Surrogate-model predictions

| crystal | symmetry | system | theory | result |
|---|---|---|---|---|
| InGaZnO4 | P2/m | Hf on Zn's site next to Zn on Ga's site, an ordered alloy | ML-predicted HSE06 | binding energy of the complex (energy cost of separating the pair) for neutral pair from neutral constituents 3.16 eV |
| GaSb (gallium antimonide) | - | Te<sub>Sb</sub>–Mn<sub>i</sub> center | ML-estimated HSE06 | binding energy of the complex (energy cost of separating the pair) for Te<sub>Sb</sub><sup>•</sup> + Mn<sub>i</sub><sup>×</sup> + e⁻ → (Te<sub>Sb</sub>–Mn<sub>i</sub>)<sup>×</sup> 0.23 eV |
| zinc-blende InP | F-43m | Ag on In's site next to S on P's site | ML-estimated HSE06 | binding energy of the complex (energy cost of separating the pair) for Ag<sub>In</sub>′ + S<sub>P</sub><sup>•</sup> → (Ag<sub>In</sub>–S<sub>P</sub>)<sup>×</sup> 0.66 eV |
| diamond (carbon) | - | Cl<sub>i</sub>–Co<sub>i</sub> center | surrogate HSE06 | binding energy of the complex (energy cost of separating the pair) for neutral pair from neutral constituents 2.27 eV |
| β-Ga2O3 | C2/m | Be on Ga's site next to interstitial Na | estimated HSE06 | binding energy of the complex (energy cost of separating the pair) for Be<sub>Ga</sub><sup>×</sup> + Na<sub>i</sub><sup>•</sup> → (Be<sub>Ga</sub>–Na<sub>i</sub>)<sup>•</sup> 0.47 eV |
| alpha-quartz silica | - | Te<sub>O</sub>–Fe<sub>i</sub> center | ML-predicted HSE06 | binding energy of the complex (energy cost of separating the pair) for neutral pair from neutral constituents 0.76 eV |
| ferroelectric orthorhombic hafnium oxide | - | Ni<sub>Hf</sub>–H<sub>i</sub> center | surrogate HSE06 | binding energy of the complex (energy cost of separating the pair) for Ni<sub>Hf</sub>′′ + H<sub>i</sub><sup>•</sup> → (Ni<sub>Hf</sub>–H<sub>i</sub>)′ 1.13 eV |
| hexagonal boron nitride | - | Fe<sub>B</sub>–Co<sub>i</sub> center | ML-estimated HSE06 | binding energy of the complex (energy cost of separating the pair) for Fe<sub>B</sub>′ + Co<sub>i</sub><sup>×</sup> → (Fe<sub>B</sub>–Co<sub>i</sub>)′ 1.75 eV |
| Cu2O | Pn-3m | Ba on Cu's site next to Mg on Cu's site | surrogate HSE06 | binding energy of the complex (energy cost of separating the pair) for Ba<sub>Cu</sub><sup>•</sup> + Mg<sub>Cu</sub><sup>•</sup> → (Ba<sub>Cu</sub>–Mg<sub>Cu</sub>)<sup>••</sup> -0.15 eV |
| cubic scandium oxide | Ia-3 | La<sub>Sc</sub>–Fe<sub>i</sub> center | ML-HSE06 | binding energy of the complex (energy cost of separating the pair) for E<sub>F</sub> at the CBM 0.53 eV |
| HfSiO4 | I41/amd | C on O's site next to Zn on Hf's site | estimated HSE06 | binding energy of the complex (energy cost of separating the pair) for C<sub>O</sub>′′ + Zn<sub>Hf</sub>′′ → (C<sub>O</sub>–Zn<sub>Hf</sub>)′′′′ -1.28 eV |
| alpha-alumina | R-3c | Be<sub>i</sub>–Cu<sub>i</sub> center | estimated HSE06 | binding energy of the complex (energy cost of separating the pair) for Be<sub>i</sub><sup>×</sup> + Cu<sub>i</sub><sup>•</sup> → (Be<sub>i</sub>–Cu<sub>i</sub>)<sup>•</sup> 0.97 eV |
| monoclinic zirconia | P2<sub>1</sub>/c | Se<sub>O</sub>–Li<sub>i</sub> center | estimated HSE06 | binding energy of the complex (energy cost of separating the pair) for Se<sub>O</sub><sup>×</sup> + Li<sub>i</sub><sup>×</sup> → (Se<sub>O</sub>–Li<sub>i</sub>)<sup>×</sup> 0.31 eV |
| 4H-SiC | P63mc | Au on C's site next to Mg on Si's site | surrogate HSE06 | binding energy of the complex (energy cost of separating the pair) for E<sub>F</sub> at the VBM 2.11 eV |
| AlAs (aluminum arsenide) | - | B<sub>Al</sub>–V<sub>As</sub> center | ML-estimated HSE06 | binding energy of the complex (energy cost of separating the pair) for neutral pair from neutral constituents 0.27 eV |
| Si (silicon) | - | Cl<sub>i</sub>–Cu<sub>i</sub> center | ML-estimated HSE06 | binding energy of the complex (energy cost of separating the pair) for neutral pair from neutral constituents 0.88 eV |
| zinc-blende ZnSe | F-43m | Cl on Se's site next to Ta on Zn's site | ML-estimated HSE06 | binding energy of the complex (energy cost of separating the pair) for Cl<sub>Se</sub><sup>•</sup> + Ta<sub>Zn</sub><sup>•</sup> → (Cl<sub>Se</sub>–Ta<sub>Zn</sub>)<sup>••</sup> -0.28 eV |
| zincblende Si<sub>0.5</sub>Ge<sub>0.5</sub> | - | Be<sub>Ge</sub>–Hf<sub>Si</sub> center, an ordered alloy | ML-estimated HSE06 | binding energy of the complex (energy cost of separating the pair) for Be<sub>Ge</sub>′′ + Hf<sub>Si</sub><sup>×</sup> → (Be<sub>Ge</sub>–Hf<sub>Si</sub>)′′ 0.18 eV |
| antiferrodistortive strontium titanate | - | Ga<sub>Ti</sub>–F<sub>i</sub> center | surrogate HSE06 | binding energy of the complex (energy cost of separating the pair) for Ga<sub>Ti</sub>′ + F<sub>i</sub>′ → (Ga<sub>Ti</sub>–F<sub>i</sub>)′′ 0.04 eV |
| wurtzite GaN | P63mc | P on N's site next to W on Ga's site | ML-HSE06 | binding energy of the complex (energy cost of separating the pair) for P<sub>N</sub><sup>×</sup> + W<sub>Ga</sub><sup>••</sup> → (P<sub>N</sub>–W<sub>Ga</sub>)<sup>••</sup> 0.35 eV |
| ZnO (zinc oxide) | - | Be<sub>Zn</sub>–Ni<sub>i</sub> center | ML-predicted HSE06 | binding energy of the complex (energy cost of separating the pair) for Be<sub>Zn</sub><sup>×</sup> + Ni<sub>i</sub><sup>•</sup> → (Be<sub>Zn</sub>–Ni<sub>i</sub>)<sup>•</sup> 0.47 eV |
| cubic boron arsenide | - | S<sub>As</sub>–Te<sub>As</sub> center | ML-predicted HSE06 | binding energy of the complex (energy cost of separating the pair) for neutral pair from neutral constituents 0.76 eV |
| rutile germanium dioxide | P4<sub>2</sub>/mnm | interstitial N atom complexed with an interstitial vanadium atom | ML-estimated HSE06 | binding energy of the complex (energy cost of separating the pair) for N<sub>i</sub>′ + vanadium<sub>i</sub><sup>•</sup> → (N<sub>i</sub>–vanadium<sub>i</sub>)<sup>×</sup> 2.03 eV |
| GaAs (gallium arsenide) | - | Be<sub>i</sub>–Co<sub>i</sub> center | ML-predicted HSE06 | binding energy of the complex (energy cost of separating the pair) for Be<sub>i</sub><sup>×</sup> + Co<sub>i</sub><sup>•</sup> → (Be<sub>i</sub>–Co<sub>i</sub>)<sup>•</sup> 0.42 eV |